Compound, Symmetry, Functional, Electron density of states mass [m_e]
orthorhombic C₁₁H₁₂N₄O, Pnma, ML-r²SCAN+rVV10, 6
orthorhombic FeV(As₂O₇)₂, Amm2, ML-r²SCAN+U, 7
orthorhombic Ag₃BrF₂, Pmmn, ML-r2SCAN, 0.3
CaSiV2O8, C2/m, ML-r2SCAN, 6
monoclinic RaCo₂(PO₄)₂, Cm, ML-r²SCAN+U, 16
Ti9H19ClTe7, P1, ML-r²SCAN+rVV10, 5
NH4PMoSe4, I-4, ML-r²SCAN+rVV10, 1.9
rhombohedral Ba₂SrV₂O₈, R3̄m, ML-r2SCAN, 4
K2CeO3, Cmmm, ML-r2SCAN, 37
FrVTeO6, P-31c, ML-r2SCAN, 2.5
triclinic BaTi₅ZnO₁₂, P1̄, ML-r2SCAN, 8
In7SbN16, P21, ML-r²SCAN+rVV10, 0.4
monoclinic N₆H₅BF₂O₂, P2₁/c, ML-r²SCAN+rVV10, 10
rhombohedral AgBiS₂, R3̄m, ML-r2SCAN, 0.5
triclinic WS₈Cl₆, P1̄, ML-r²SCAN+rVV10, 5
orthorhombic MgBaS₂, Pmma, ML-r2SCAN, 0.5
monoclinic Ni₂V₂O₇, P2₁/c, ML-r²SCAN+U, 11
NaSr2SmTi4O12, P-42m, ML-r2SCAN, 1.9
tetragonal TbMg₂H₇, P4₁2₁2, ML-r2SCAN, 3
rhombohedral NdScO₃, R3̄, ML-r2SCAN, 2.2
triclinic C₁₃H₁₁I₃OS, P1̄, ML-r²SCAN+rVV10, 5
tetragonal Mg₂₇Ni₈TcO₃₆, P4/mmm, ML-r²SCAN+U, 9
Cs3Na3V2O8, Pmn21, ML-r²SCAN+rVV10, 10
NaY(SeO4)2, C2/m, ML-r2SCAN, 0.7
K5V2O6(O2)3, P1, ML-r2SCAN, 16
cubic SO₃, Im3̄, ML-r2SCAN, 0.9
monoclinic C₉H₁₁N₃Mo₂, C2, ML-r²SCAN+rVV10, 6
monoclinic Ba₃Cr₂ZrO₉, C2, ML-r²SCAN+U+rVV10, 14
monoclinic BaSr₂Ca₉Se₈S₄, C2/m, ML-r²SCAN+rVV10, 0.9
trigonal CsLiCCl₆, P312, ML-r²SCAN+U+rVV10, 4
tetragonal Ca₂₀Te₉S₅O₆, P4̄m2, ML-r²SCAN+rVV10, 0.8
BeLuAlSe4, I-4, ML-r2SCAN, 1.3